Surrogate-model predictions

[estimated r2SCAN+rVV10] NiB(110) deposited on Cr3Si(100): work of separation W_sep = 4.39 J m-2
[estimated r2SCAN+rVV10] Sb2Te2Se(0001) deposited on CaAgP(10-10): work of separation W_sep = 0.78 J m-2
[estimated r2SCAN+rVV10] P6/mmm ZrB2(0001) on C2/c Nb2O5(100) (remark: this method failed a lab check: work of separation): work of separation W_sep = 3.76 J m-2
[estimated r2SCAN+rVV10] Sc(0001) on Li2O(111) (antifluorite structure) (remark: this method failed a lab check: a work of adhesion's change between two substrates): work of separation W_sep = 0.82 J m-2
[estimated r2SCAN+rVV10] Ti(10-10) deposited on La2O2Te(101) (remark: this method failed a lab check: work of separation): work of separation W_sep = 1.42 J m-2
[estimated r2SCAN+rVV10] ThGe(100) deposited on PbF2(110) (remark: this method failed a lab check: work of separation): work of separation W_sep = 1.03 J m-2
[estimated r2SCAN+rVV10] BaAg5(11-21) deposited on ZrW2(110): work of separation W_sep = 2.66 J m-2
[estimated r2SCAN+rVV10] VIr3(110) deposited on perovskite CaSnO3(010) (remark: this method failed a lab check: work of separation): work of separation W_sep = 2.96 J m-2
[estimated r2SCAN+rVV10] Fm-3m Ca(111) on Pnnm FeAs2(010) (remark: this method failed a lab check: work of separation): work of separation W_sep = 1.98 J m-2
[estimated r2SCAN+rVV10] CrB4(001) deposited on FeCo(110): work of separation W_sep = 4.83 J m-2
[estimated r2SCAN+rVV10] P-3m1 Ta2C(0001) on F-43m SiC(110) (remark: this method failed a lab check: work of separation): work of separation W_sep = 4.37 J m-2
[estimated r2SCAN+rVV10] Pb(110) deposited on Nb5N6(10-10): work of separation W_sep = 1.88 J m-2